Estimated by a model fitted to DFT

## sinoite (disilicon dinitride oxide), Ca(Si)–O(N) center
ML-estimated HSE results
remark: shallow levels aren't counted
(3-/-) level relative to the valence band maximum: 6.24 eV

## alpha-Al2O3 (R-3c), F on O's site next to interstitial Ni
estimated HSE results
complex binding energy for neutral defects (positive if bound): 1.45 eV

## 4H-carborundum (P6₃mc, no. 186), P(C)–Te(C) center
estimated HSE results
complex binding energy for P(C)⁺ + Te(C)²⁺ -> (P(C)–Te(C))³⁺ (positive if bound): -0.91 eV

## bixbyite scandium(III) oxide (Ia3̄, no. 206), O-vacancy-assisted migration of O-site C, charge state 0
surrogate r²SCAN results
migration barrier: 2.02 eV

## rutile tin(IV) oxide (P4₂/mnm, no. 136), diffusion of interstitial Pd, charge state +1
estimated HSE results
migration barrier: 0.27 eV

## h-boron nitride, Ba(B)–Hf(B) center
estimated HSE results
complex binding energy for Ba(B)⁻ + Hf(B)⁻ -> (Ba(B)–Hf(B))²⁻ (positive if bound): 0.46 eV

## zincblende cadmium(II) telluride (F4̄3m, no. 216), diffusion of interstitial Pt, charge state +2
ML-r²SCAN results
migration barrier: 0.78 eV

## zincblende Si₀.₅Ge₀.₅, Ag(Si)–Sn(Ge) center, ordered alloy phase
estimated HSE results
remark: shallow levels aren't counted
(2-/-) level's depth below the conduction band minimum: 0.22 eV

## carbon (Fd3̄m, no. 227), B(C)–Ga(C) center
ML-estimated HSE results
complex binding energy for neutral defects (positive if bound): 2.39 eV

## zinc-blende AlAs (F-43m), Re on Al's site next to interstitial Cl
surrogate HSE results
complex binding energy for Re(Al)⁰ + Clᵢ⁻ -> (Re(Al)–Clᵢ)⁻ (positive if bound): 0.73 eV

## fluorite-type calcium difluoride (Fm3̄m, no. 225), F-vacancy-assisted migration of F-site S, charge state -2
estimated HSE results
migration barrier: 3.08 eV

## β-Ga2O3 (C2/m), Se on O's site next to Te on O's site
ML-HSE results
complex binding energy for Se(O)⁰ + Te(O)²⁺ -> (Se(O)–Te(O))²⁺ (positive if bound): 0.72 eV

## tetragonal strontium titanium oxide (I4/mcm, no. 140), Al(Sr)–Clᵢ center
ML-estimated HSE results
complex binding energy for neutral defects (positive if bound): 1.3 eV

## zincblende gallium monoarsenide, Al(Ga)–Cu(Ga) center
ML-predicted HSE results
remark: shallow levels aren't counted
(-/0) level relative to the valence band maximum: 0.16 eV

## monoclinic hafnium dioxide, Ti(Hf)–Hᵢ center
ML-HSE results
remark: shallow levels aren't counted
(2-/0) level relative to the valence band maximum: 4.39 eV

## wurtzite aluminium nitride (P6₃mc, no. 186), diffusion of interstitial Cr, charge state +2
surrogate HSE results
migration barrier: 2.43 eV

## zincblende zinc telluride (F4̄3m, no. 216), diffusion of interstitial Co, charge state +1
ML-r²SCAN results
migration barrier: 0.49 eV

## zinc-blende ZnS (F-43m), Be on Zn's site next to interstitial F
ML-predicted HSE results
complex binding energy for Be(Zn)⁰ + Fᵢ⁰ -> (Be(Zn)–Fᵢ)⁰ (positive if bound): 0.48 eV

## garnet Y₃Al₅O₁₂ (Ia3̄d, no. 230), diffusion of interstitial Cr, charge state 0
ML-estimated r²SCAN results
migration barrier: 0.75 eV

## β-trisilicon tetranitride (P6₃/m, no. 176), Mg(Si)–Mn(Si) center
surrogate HSE results
complex binding energy for Mg(Si)⁻ + Mn(Si)⁺ -> (Mg(Si)–Mn(Si))⁰ (positive if bound): 1.02 eV

## bixbyite In2O3 (Ia-3), K on In's site next to a vacancy of In
ML-estimated HSE results
complex binding energy for K(In)⁰ + V(In)⁺ -> (K(In)–V(In))⁺ (positive if bound): 2.69 eV

## 2H-tungsten(IV) selenide, Nb(W)–Si(W) center
ML-HSE results
complex binding energy for E_F at the CBM (positive if bound): -0.91 eV

## wurtzite gallium mononitride, Na dopant on a Ga site adjacent to vanadium at an interstitial site
ML-estimated HSE results
complex binding energy for Na(Ga)²⁻ + vanadiumᵢ²⁺ -> (Na(Ga)–vanadiumᵢ)⁰ (positive if bound): 2.69 eV

## baddeleyite (zirconium oxide), B(Zr)–Cl(O) center
ML-HSE results
complex binding energy for B(Zr)⁻ + Cl(O)⁺ -> (B(Zr)–Cl(O))⁰ (positive if bound): 2.13 eV

## hafnium(IV) silicate (I4₁/amd, no. 141), Be(Si)–Na(Si) center
surrogate HSE results
complex binding energy for E_F at midgap (positive if bound): -1.67 eV

## diamond cubic elemental silicon, Pd(Si)–V(Si) center
ML-HSE results
remark: shallow levels aren't counted
(2-/-) level relative to the valence band maximum: 0.82 eV

## GaSb (F-43m), Be migration by the interstitial mechanism, zinc-blende, charge +2
surrogate r²SCAN results
migration barrier: 0.58 eV

## zincblende gallium monophosphide (F4̄3m, no. 216), V(Ga)–Oᵢ center
surrogate HSE results
complex binding energy for V(Ga)³⁻ + Oᵢ⁰ -> (V(Ga)–Oᵢ)³⁻ (positive if bound): 0.4 eV

## fluorite-type nickel disilicide (Fm3̄m, no. 225), Si-vacancy-assisted migration of Si-site Mg
ML-estimated r²SCAN results
migration barrier: 2.2 eV

## wurtzite beryllium monoxide (P6₃mc, no. 186), diffusion of interstitial Hf, charge state +2
ML-predicted HSE results
migration barrier: 1.87 eV

## rocksalt tantalum(IV) carbide (Fm3̄m, no. 225), C-vacancy-assisted migration of C-site Re
ML-r²SCAN results
migration barrier: 4.03 eV

## rutile (titanium(IV) oxide), Mo(Ti)–N(O) center
surrogate HSE results
complex binding energy for neutral defects (positive if bound): 1.9 eV